Machine-learning estimates, not calculations

| crystal | symmetry | case | functional | remark | result |
|---|---|---|---|---|---|
| quartz (SiO2) | P3221 | nearest-neighbour configuration of Hf substituting for Si and B on the Si sublattice | ML-HSE06 | - | binding energy of the +1 complex 0.59 eV |
| ZnTe | F-43m | migration of interstitial W, zinc-blende, charge 0 | ML-r2SCAN | - | migration barrier 1.11 eV |
| Si | - | Sb_Si–V_Si pair, q = -2, diamond-cubic | ML-HSE06 | - | migration energy 1.6 eV |
| diamond-cubic Ge | - | nearest-neighbor pair of an extra, interstitial Fe atom and P at a Ge site | ML-predicted HSE06 | - | binding energy in the neutral charge state 0.06 eV |
| InGaAs2 | P-4m2 | Fe in interstitial configuration, q = 0, ordered zinc-blende | surrogate r2SCAN | - | rate-limiting migration barrier 0.34 eV |
| tungstenite (WS2) | P63/mmc | Sn_W substitutional defect and a single N interstitial side by side | ML-estimated HSE06 | shallow levels aren't counted | 0/-1 ionization level above the VBM 0.24 eV |
| zinc-blende GaP | - | O on P's site next to interstitial Be | estimated HSE06 | - | energy gain upon O_P(-1) + Be_i(0) → O_P–Be_i(-1) 1.05 eV |
| SiC | - | +1 state of Cl_C–V_C pair, 3C | estimated HSE06 | - | migration barrier 4.39 eV |
| bixbyite In2O3 | - | complex of substitutional Nb on the In site and a single N atom replacing O at nearest-neighbour separation | ML-HSE06 | shallow levels aren't counted | depth of the +5/+3 level below the CBM 1.93 eV |
| orthorhombic Si2N2O | - | Fe interstitial next to substitutional F on the N site | estimated HSE06 | shallow levels aren't counted | +1/0 charge-state transition energy above the VBM 3.18 eV |
| InP | F-43m | Cu hopping via vacancies, zinc-blende, on In's site, paired with a vacancy of In, charge -5 | surrogate r2SCAN | - | migration barrier 1.71 eV |
| zircon-type HfSiO4 | - | Na on Si's site next to interstitial Co | ML-estimated HSE06 | shallow levels aren't counted | (+4/+3) level measured from the valence band maximum 0.02 eV |
| B4 ZnO | - | selenium at an oxygen site beside nitrogen at an oxygen site | ML-HSE06 | shallow levels aren't counted | ε(+3/+1) − E_V 0.48 eV |
| wurtzite BeO | - | Hf_Be-Li_Be complex | estimated HSE06 | shallow levels aren't counted | ε(0/-1) above the valence band maximum 7.22 eV |
| ZnSe | F-43m | mobile interstitial Au in charge state +1, zinc-blende | surrogate r2SCAN | - | migration barrier 0.45 eV |
| cubic diamond (C) | - | Mg_C-F_i pair | ML-estimated HSE06 | - | binding energy (positive if they attract) (Fermi level at the conduction band's bottom) -1.09 eV |